Task: estimate the ML-r²SCAN result for La$_4$Mg$_{13}$Cu$_3$Pd$_9$Ru (space group P1).
Answer: estimated bandgap 0.00 eV

Task: estimate the ML-r2SCAN+U result for NiUO$_4$ (space group P2$_1$/c).
Answer: estimated bandgap 1.91 eV

Task: estimate the ML-r²SCAN result for La$_2$CoZnSn (space group P4/mmm).
Answer: estimated bandgap 0.00 eV

Task: estimate the ML-r2SCAN+rVV10 result for V$_3$Ag$_4$AsSe$_{12}$F$_{24}$ (space group C2/m).
Answer: estimated bandgap 0.77 eV

Q: What does ML-r2SCAN+rVV10 give for AgInReF$_6$ (space group R$\bar{3}$)?
A: The estimated bandgap is 1.82 eV.

Task: estimate the ML-r²SCAN result for BaCuSnSb (space group P1).
Answer: estimated bandgap 0.00 eV

Task: estimate the ML-r²SCAN result for Fe$_2$GaB$_2$ (space group Cmmm).
Answer: estimated bandgap 0.00 eV

Q: What does ML-r²SCAN give for Na$_4$Ca$_{15}$La$_3$Ga$_5$Ag$_6$ (space group C2/m)?
A: The estimated bandgap is 0.00 eV.